These notes report only estimates from a machine-learned model of what the named methods would give, not calculations or measurements. Some random noise has been added.

The ML-r2SCAN+rVV10 number for the impurity-modified work of separation of the W(110)/MgO(001) (rock salt structure) boundary decorated with Cl at a dose of 1.4e15 cm^-2 (remark: this method failed a lab check: a work of adhesion's change between two substrates) is about 1.04 J/m².
The best-site segregation energy (interface minus semiconductor interior) obtained with ML-r2SCAN for interstitial Fe at the boundary between Si(111) and a film of W5Si3 (W5Si3 type) (remark: an idealized interface) is -2.37 eV.
According to ML-r2SCAN, the interfacial dopant segregation energy for Sn on a host lattice site in the interfacial region of Zr3Si2/Ge(110) (remark: an idealized interface) equals -0.68 eV.
The ML-r2SCAN value of the interface segregation energy for Ga substituting for Ge at the junction of CoSi and Ge(001) (remark: an idealized interface) is -0.5 eV.
The predicted binding energy (cost of moving the two defects far apart, all species neutral) for a single W interstitial with the Ca_In substitutional defect as its nearest neighbour in InP (F-43m), using ML-HSE06, is 1.71 eV.
We consider the Co_i defect with one Au atom in place of a host Ge atom as its nearest neighbour in SiGe (F-43m) (remark: all defects neutral), for which the ML-HSE06 pair binding energy is about 1.32 eV.
The entry for an interface between Hf5Ge3 (Mn5Si3 type) and Si(110) containing an extra Zr atom between lattice sites (remark: an idealized interface) records the ML-r2SCAN interfacial dopant segregation energy as -3.0 eV.
Density functional theory with ML-HSE06 puts the neutral-state binding energy for orthorhombic Si2N2O containing an extra Zn atom between lattice sites and a single Pd atom replacing Si as nearest neighbours at about 6.38 eV.
Within the ML-r2SCAN+rVV10 approximation, the work of adhesion (energy per area to part the interface into relaxed surfaces, leaving the impurity where the energy is lower) for the Ga(010)/corundum-type Al2O3(01-12) interface after the addition of 1.3e15 O atoms per square centimetre (remark: this method failed a lab check: a work of adhesion's change between two substrates) takes the value about 2.04 J/m².
The table lists the ML-HSE06 defect-pair binding energy (all species neutral, positive for attraction) for a vacancy left by a missing Ti atom with Zr occupying one Ti site as its nearest neighbour in TiO2 (I41/amd) as -0.5 eV.
Property: interfacial dopant segregation energy; system: Hf (hcp) on Si(001) with the S_Si substitutional defect at the interface (remark: an idealized interface); ML-r2SCAN value: -2.7 eV.
The ML-HSE06 functional places the binding energy (neutral pair relative to its separate neutral parts, positive if bound) for the Au interstitial as a nearest neighbour of the V_O defect in α-Al2O3 at 8.64 eV.
When the vanadium interstitial at the boundary between Ge(001) and a film of Hf2Si (remark: an idealized interface) is treated with ML-r2SCAN, the best-site segregation energy is -2.79 eV.
Density functional theory with ML-HSE06 puts the interstitial-to-cluster binding energy for interstitial Zr attached to the vacancy-centred Al3V cluster in Ge (remark: all defects neutral) at 2.39 eV.
Entry for an interstitial Au atom and Fe at an interstitial site on neighbouring sites in MgO: ML-HSE06 neutral binding energy (referenced to the two isolated neutral defects, positive if pairing is favoured) = 5.29 eV.
Using ML-r2SCAN, we find that the dopant segregation energy (best interface site relative to the semiconductor interior, negative if the interface is preferred) for Al at an interstitial site at the junction of NbRh3 and Si(001) (remark: an idealized interface) is -2.9 eV.
For Bi on the Zn sublattice immediately neighbouring the Mo interstitial in wurtzite ZnO, the ML-HSE06 pair binding energy (neutral charge states, negative if unbound) is 0.8 eV.
Property: pair dissociation energy (energy needed to split the neutral pair into isolated neutral defects); system: interstitial Pd and one Ga atom in place of a host Ge atom on neighbouring sites in germanium; ML-HSE06 value: 1.0 eV.
